Surrogate-model predictions

{"compound": "zinc-blende InP", "system": "complex of S substituting for P and an extra, interstitial F atom", "method": "ML-HSE06", "binding energy of the neutral pair [eV]": 1.6}
{"compound": "3C-SiC", "system": "diffusion of interstitial vanadium, +4 charge state", "method": "ML-predicted HSE06", "migration barrier [eV]": 2.99}
{"compound": "wurtzite GaN", "space_group": "P63mc", "system": "nearest-neighbour configuration of Y at a site normally held by Ga and an extra N atom between lattice sites", "method": "surrogate HSE06", "E_B (neutral) [eV]": 0.32}
{"compound": "HfO2", "system": "+3 state of O-site N with an adjacent O vacancy, monoclinic", "method": "ML-predicted HSE06", "energy barrier for diffusion (excluding formation) [eV]": 2.01}
{"compound": "θ-Al2O3", "system": "B_Al-N_O complex", "method": "surrogate HSE06", "binding energy when E_F lies at mid-gap [eV]": 0.27}
{"compound": "wurtzite AlN", "space_group": "P63mc", "system": "1NN complex of Fe at an interstitial site with the Sc_Al substitutional defect", "method": "ML-HSE06", "energy lowering upon pairing, Sc_Al(0) + Fe_i(+3) → Sc_Al–Fe_i(+3) [eV]": 0.19}
{"compound": "c-Si", "system": "nearest-neighbor pair of selenium substituting for silicon and substitutional palladium on the silicon sublattice", "method": "surrogate HSE06", "binding energy with pair and constituents neutral [eV]": 1.53}
{"compound": "α-quartz SiO2", "system": "nearest-neighbor pair of a Li interstitial and Te on the O site", "method": "ML-HSE06", "binding energy of the neutral pair [eV]": 1.53}